Crystal	Symmetry	Case	Theory	Work function Φ [eV]
Ag4Na3Nb3Rh3Sc9	P4mm, #99	(001) facet	ML-PBEsol	2.56